Learned estimates of DFT results for possibly hypothetical materials (not simulated directly):

ML-DFT (r2SCAN) gives the (212) surface of Tl2CdZnF6 (P4/mmm) a surface energy per unit area of 0.42 J/m^2.
ML-r2SCAN+rVV10 predicts that a (3 3 1)-oriented Ba3As4 surface (Fdd2, no. 43) has a surface energy per unit area of 0.62 J/m^2.
ML-DFT (r2SCAN) predicts that a (10-10)-oriented Zn2Po3O8 surface (P6_3mc, no. 186) has a surface energy per unit area of 0.60 J/m^2.
ML-r2SCAN+U predicts that a (1 3 1)-oriented Pb4ScTa3O13 surface (Fmmm, no. 69) has a surface energy per unit area of 0.94 J/m^2.
ML-DFT (r2SCAN) predicts that a (1 1 1)-oriented LuHf2Co3SnGeBi surface (C222_1, no. 20) has a surface energy per unit area of 1.70 J/m^2.
ML-DFT (r2SCAN) predicts that a (01-12)-oriented Sr3Si6O9N4 surface (P3, no. 143) has a surface energy per unit area of 1.45 J/m^2.
ML-DFT (r2SCAN) predicts that the (010) surface of SrP2O6 (P212121) has a surface energy per unit area of 0.63 J/m^2.
ML-DFT (r2SCAN) gives the (001) surface of SbSc3O5 (Cmcm) a surface energy per unit area of 0.65 J/m^2.
ML-DFT (r2SCAN) gives a (0001)-oriented Y4HfZr4C10 surface (P3m1, no. 156) a surface energy per unit area of 1.50 J/m^2.
ML-r2SCAN+rVV10 predicts that a (11-20)-oriented BiGeTe3 surface (R3m, no. 160) has a surface energy per unit area of 0.41 J/m^2.
ML-DFT-PBEsol predicts that a (2-1-12)-oriented InSnO3 surface (P-31m, no. 162) has a surface energy per unit area of 0.83 J/m^2.
ML-RPBE predicts that a (0 0 1)-oriented Ti2GaNi5 surface (Cm, no. 8) has a surface energy per unit area of 1.77 J/m^2.
ML-DFT (r2SCAN) gives a (11-20)-oriented CdGaPS surface (P3m1, no. 156) a surface energy per unit area of 0.55 J/m^2.
ML-DFT (r2SCAN) gives a (0 0 1)-oriented Cr19Sn16 surface (P1, no. 1) a surface energy per unit area of 0.78 J/m^2.
ML-DFT (r2SCAN) predicts that a (01-18)-oriented Sc5Ir2Ta3Cd10 surface (R3m, no. 160) has a surface energy per unit area of 1.28 J/m^2.
ML-DFT (LDA) predicts that the (0001) surface of AgAl12 (R-3) has a surface energy per unit area of 1.00 J/m^2.